Approximate values from a learned model for known or invented materials (not simulated directly).

NaGdOSe (space group P21) | ML-r²SCAN | density-of-states mass of conduction electrons: 3.1 m_0
triclinic GdYScTaO7 (space group P-1, no. 2) | ML-r²SCAN | density-of-states mass of conduction electrons: 5.2 m_0
Sr(FSeO3)2 (space group P-1) | ML-r2SCAN+rVV10 | density-of-states mass of conduction electrons: 0.68 m_0
Zr3Sc2PaTeN7 (space group F-43m) | ML-r²SCAN | density-of-states mass of conduction electrons: 1.05 m_0
monoclinic Hg2V3O9 (space group Cc, no. 9) | ML-r2SCAN+U | density-of-states mass of conduction electrons: 5.5 m_0
trigonal Na2Sr3Ag4C6O18 (space group P-3, no. 147) | ML-r2SCAN+rVV10 | density-of-states mass of conduction electrons: 0.78 m_0
rhombohedral BiMgO3 (space group R3, no. 146) | ML-r²SCAN | density-of-states mass of conduction electrons: 1.77 m_0
C13H15BrF4N2 (space group Cc) | ML-r2SCAN+rVV10 | density-of-states mass of conduction electrons: 8.1 m_0
orthorhombic BaZnSiS4 (space group Ama2, no. 40) | ML-r2SCAN+rVV10 | density-of-states mass of conduction electrons: 0.68 m_0
rhombohedral Y2Ga2Pb2BrCl9 (space group R-3, no. 148) | ML-r2SCAN+rVV10 | density-of-states mass of conduction electrons: 2.54 m_0
hexagonal Ag2Pt(NH3)2(CN)6 (space group P61, no. 169) | ML-r2SCAN+rVV10 | density-of-states mass of conduction electrons: 5.5 m_0
monoclinic Cs2UCl5F (space group Cm, no. 8) | ML-r2SCAN+U | density-of-states mass of conduction electrons: 14.1 m_0
Sr3Sn2P4 (space group P21/c) | ML-r2SCAN+rVV10 | density-of-states mass of conduction electrons: 1.05 m_0
cubic NaBaCoH6 (space group F-43m, no. 216) | ML-r²SCAN | density-of-states mass of conduction electrons: 1.94 m_0
monoclinic Y2RbIrO4 (space group C2, no. 5) | ML-r²SCAN | density-of-states mass of conduction electrons: 3.5 m_0
rhombohedral Ag2TiS3 (space group R3m, no. 160) | ML-r²SCAN | density-of-states mass of conduction electrons: 4.8 m_0
cubic Tl3CeF6 (space group Fm-3m, no. 225) | ML-r2SCAN+U | density-of-states mass of conduction electrons: 0.64 m_0
triclinic C14H14BiN4O6 (space group P-1, no. 2) | ML-r2SCAN+rVV10 | density-of-states mass of conduction electrons: 8.1 m_0
orthorhombic Fr4Au2SbP (space group Amm2, no. 38) | ML-r2SCAN+rVV10 | density-of-states mass of conduction electrons: 0.47 m_0
monoclinic HgTeBr (space group C2/m, no. 12) | ML-r2SCAN+rVV10 | density-of-states mass of conduction electrons: 0.68 m_0
KLa5S8 (space group I-4) | ML-r²SCAN | density-of-states mass of conduction electrons: 1.00 m_0
monoclinic Ba8F4N16O2 (space group P21/c, no. 14) | ML-r2SCAN+rVV10 | density-of-states mass of conduction electrons: 3.5 m_0
SmV2O6(IO3) (space group Pbcm) | ML-r²SCAN | density-of-states mass of conduction electrons: 7.2 m_0
Ni2MgTi3(PO4)6 (space group P1) | ML-r2SCAN+U | density-of-states mass of conduction electrons: 19.2 m_0
orthorhombic SrSbO4 (space group Pbcm, no. 57) | ML-r²SCAN | density-of-states mass of conduction electrons: 4.1 m_0
cubic RbTaCl6 (space group F-43m, no. 216) | ML-r2SCAN+rVV10 | density-of-states mass of conduction electrons: 6.4 m_0
orthorhombic K2ZnGe2Te6 (space group C2221, no. 20) | ML-r²SCAN | density-of-states mass of conduction electrons: 0.53 m_0
monoclinic LiMgYO3 (space group P21/m, no. 11) | ML-r²SCAN | density-of-states mass of conduction electrons: 0.78 m_0
monoclinic Mg4NiO5 (space group C2/m, no. 12) | ML-r2SCAN+U | density-of-states mass of conduction electrons: 9.2 m_0
FrK6LiNpCl11 (space group Fm-3m) | ML-r2SCAN+rVV10 | density-of-states mass of conduction electrons: 13.2 m_0
rhombohedral CoTiF6 (space group R-3, no. 148) | ML-r2SCAN+U | density-of-states mass of conduction electrons: 25.5 m_0
Rb3SrGa3H8 (space group I4mm) | ML-r²SCAN | density-of-states mass of conduction electrons: 1.16 m_0